Formula; Space group; System; Functional; Ionization potential [eV]
C2H8Cl2ZnN4(100); C2/c, monoclinic; from the bulk band edges; ML-r2SCAN+rVV10; 6.8
Sr2UO2(PO4)2; P-1; (111) surface, from the bulk band edges; ML-r2SCAN; 7.4
C14H28RhK2O12(-121); P-1, triclinic; from the bulk band edges; ML-HSE06; 5.7
MgCl2(110); P42/mnm, tetragonal; from the bulk band edges; ML-HSE06; 9.2
Eu4In2O9(1-11); P-1, triclinic; from the bulk band edges; ML-r2SCAN; 5.1
AgLa3O5(10-2); P21/m, monoclinic; from the bulk band edges; ML-r2SCAN; 4.8
Li2CaS2(10-11); P-3m1, trigonal; from the bulk band edges; ML-HSE06; 5.3
Sr5Sb4(201); Cmce, orthorhombic; from the bulk band edges; ML-HSE06; 3.6
BiCoCaO4(101); Imma, orthorhombic; from the bulk band edges; ML-r2SCAN; 3.2
ZnMg3O4(0001); R-3m, rhombohedral; from the bulk band edges; ML-r2SCAN; 5.3
Na2BO3H(112); Pnma, orthorhombic; from the bulk band edges; ML-HSE06; 5.8
BaCo2Ge2O8(100); Pm, monoclinic; from the bulk band edges; ML-r2SCAN+U; 6.3
Fe2MgCa2Si3O12(02-1); P-1, triclinic; from the bulk band edges; ML-r2SCAN; 7.0
TlCaReO5; Cmcm; (001) surface, from the bulk band edges; ML-r2SCAN; 6.3
Ta3HfIn3Ba5O18(11-20); P3m1, trigonal; from the bulk band edges; ML-r2SCAN; 5.0
Ca2BeMgSe4(103); I-42m, tetragonal; from the bulk band edges; ML-HSE06; 5.5